Surrogate-model predictions for real and hypothetical materials (not simulated directly).

Compound, Space group, Theory, Result
Ba2Rh3AuSn4, P-4m2, ML-r2SCAN, plasma frequency 3.81 eV
SrMgAlIn, P3, ML-r2SCAN, plasma frequency 2.65 eV
CaNiAgGe, P4/nmm, ML-r2SCAN, plasma frequency 4.81 eV
Zr6Al10Mo4Pd5, P42/mmc, ML-r2SCAN, plasma frequency 2.06 eV
ordered Hf0.25Zr0.75Zn2, P3m1, ML-r2SCAN, plasma frequency 3.01 eV
CaNi4Al3, P4/mmm, ML-r2SCAN, plasma frequency 5.05 eV
Sc3Ga8NiIr4, Pmm2, ML-r2SCAN, plasma frequency 3.92 eV
Sr3CaGa2Sn2N2, P-31m, ML-r²SCAN+rVV10, plasma frequency 1.15 eV
ordered TiSn0.5Si1.5, Pmmn, ML-r2SCAN, plasma frequency 2.90 eV
Pd4GeP, Pnma, ML-r2SCAN, plasma frequency 3.65 eV
ZrPt6Cu6, Immm, ML-r2SCAN, plasma frequency 4.06 eV
La9Al10Zn3Pd4Au3, I4/mmm, ML-r2SCAN, plasma frequency 2.71 eV
ordered Ba0.8Ca0.2Mg, P4/mmm, ML-r2SCAN, plasma frequency 3.52 eV
Ba4HfSb4Ru2, P3m1, ML-r2SCAN, plasma frequency 1.73 eV
SrGe2, I4/mmm, "ML-r²SCAN, from the Fermi surface", mean plasma frequency 4.40 eV
Hf2PtIn, P63/mmc, ML-r2SCAN, plasma frequency 3.48 eV
Ti4RuGe, Pm, ML-r2SCAN, plasma frequency 2.18 eV
KCa6In8, I4/mmm, ML-r2SCAN, plasma frequency 3.71 eV
La12Cu6Ag10Au5, Pc, ML-r2SCAN, plasma frequency 2.39 eV
Ca3Ir2In, P4/mmm, ML-r2SCAN, plasma frequency 5.34 eV
Ti3B2C2, R-3m, ML-r2SCAN, intraband plasma energy at the r2SCAN level 3.88 eV
Ni2Pt3In, Cmmm, ML-r2SCAN, plasma frequency 4.78 eV
Co3Ni4Pt2, C2/m, ML-r2SCAN, plasma frequency 5.44 eV
Ni5Zn3Al2, C2/m, ML-r2SCAN, plasma frequency 5.75 eV